Estimates from a network trained on simulations for materials that may not exist (not first-principles results).

formula; space group; case; theory; remark; result
CdInPSe; R3m, no. 160; point defect Fe_In, in the growth regime where the defect forms most readily; ML-r²SCAN+rVV10 with HSE06 band edges; further charges may be stable; formation energy with Fermi level in mid gap 1.40 eV
barium fluorozirconate; Cmme, no. 67; point defect Na_Ba, in the growth regime where the defect forms most readily; ML-r²SCAN with HSE06 band edges; further charges may be stable; formation energy with Fermi level in mid gap -0.82 eV
CaGa2O4; Fd-3m; Ca vacancy, in the growth that favours it most; ML-r²SCAN with HSE06 band edges; further charges may be stable; formation energy with Fermi level in mid gap 2.29 eV
O5PaTa; C2/c, no. 15; point defect H_i; an ML model of the study of a defect (r²SCAN, against HSE06's band edges, with one trapped carrier's self-interaction removed); further charges may be stable; defect's formation energy in mid-gap, under the growth that favours it -0.04 eV
Mg2SiTe4; Cmc21, no. 36; point defect V_Mg, in the growth regime where the defect forms most readily; ML-r²SCAN with HSE06 band edges; further charges may be stable; formation energy with Fermi level in mid gap 0.79 eV
Cu2GeHgSTe3; Cm, no. 8; point defect Fe_Cu, in the growth regime where the defect forms most readily; ML-r²SCAN+rVV10 with HSE06 band edges; further charges may be stable; formation energy with Fermi level in mid gap 0.74 eV
C16H19BrO3; P-1; interstitial O, in the growth that favours it most; ML-r²SCAN with HSE06 band edges; further charges may be stable; formation energy with Fermi level in mid gap 1.57 eV
CdCu2Se3SiTe; Cm, no. 8; point defect Li_Cd, in the growth regime where the defect forms most readily; ML-r²SCAN with HSE06 band edges; further charges may be stable; formation energy with Fermi level in mid gap -0.01 eV
Ag2B2TeSe3; C2, monoclinic; Zn at the B position, defect formation energy minimized over growth conditions; ML-r²SCAN+rVV10 with HSE06 band edges; further charges may be stable; formation energy with Fermi level in mid gap 0.02 eV
As5Cs2K5Li5Na3; P-1, no. 2; point defect Ba_K; an ML model of the study of a defect (r²SCAN+rVV10, against HSE06's band edges); further charges may be stable; defect's formation energy in mid-gap, under the growth that favours it 0.06 eV
AlNOZn; Pca21, no. 29; point defect N_i, in the growth regime where the defect forms most readily; ML-r²SCAN with HSE06 band edges; further charges may be stable; formation energy with Fermi level in mid gap 4.84 eV
AsCsCuNa; P21/m, no. 11; point defect H_i, in the growth regime where the defect forms most readily; ML-r²SCAN+rVV10 with HSE06 band edges; further charges may be stable; formation energy with Fermi level in mid gap 1.24 eV
B3Na6O9Sc; No. 14; Na-on-Sc antisite defect, defect formation energy minimized over growth conditions; ML-r²SCAN with HSE06 band edges; further charges may be stable; formation energy with Fermi level in mid gap 0.11 eV
Sr2Hf3O8; C2/m; interstitial H; an ML model of the study of a defect (r²SCAN, against HSE06's band edges); further charges may be stable; defect's formation energy in mid-gap, under the growth that favours it 0.66 eV
CuGeKS3; P2221, no. 17; point defect Mg_Cu, in the growth regime where the defect forms most readily; ML-r²SCAN with HSE06 band edges; further charges may be stable; formation energy with Fermi level in mid gap 0.87 eV
Nb3Sb2Te5; P42/mnm, no. 136; point defect I_Nb; an ML model of the study of a defect (r²SCAN+rVV10, against HSE06's band edges); further charges may be stable; defect's formation energy in mid-gap, under the growth that favours it 3.03 eV
BeTe; P63mc; interstitial H, in the growth that favours it most; ML-r²SCAN with HSE06 band edges; further charges may be stable; formation energy with Fermi level in mid gap 1.64 eV
Ba3CdNb2O9; P-3m1; interstitial H, in the growth that favours it most; ML-r²SCAN with HSE06 band edges; further charges may be stable; formation energy with Fermi level in mid gap 0.44 eV
Ca3P2Se8; P21/c, no. 14; point defect F_Se, in the growth regime where the defect forms most readily; ML-r²SCAN+rVV10 with HSE06 band edges; further charges may be stable; formation energy with Fermi level in mid gap 1.46 eV
titanium(IV) oxide; I41/amd, no. 141; point defect H_i; an ML model of the study of a defect (r²SCAN, against HSE06's band edges); further charges may be stable; defect's formation energy in mid-gap, under the growth that favours it -0.49 eV
Cu2ZrS3; Cc; interstitial H; an ML model of the study of a defect (r²SCAN+rVV10, against HSE06's band edges); further charges may be stable; defect's formation energy in mid-gap, under the growth that favours it 1.48 eV
HgSe2Zn; Pna21, no. 33; point defect H_i, in the growth regime where the defect forms most readily; ML-r²SCAN+rVV10 with HSE06 band edges; further charges may be stable; formation energy with Fermi level in mid gap 1.19 eV
potassium scandium pyrophosphate; P21/c, no. 14; point defect O_i, in the growth regime where the defect forms most readily; ML-r²SCAN+rVV10 with HSE06 band edges; further charges may be stable; formation energy with Fermi level in mid gap 2.29 eV
gallium monoarsenide; F-43m, no. 216; point defect Si_As; an ML model of the study of a defect (r²SCAN, against HSE06's band edges); further charges may be stable; defect's formation energy in mid-gap, under the growth that favours it 0.23 eV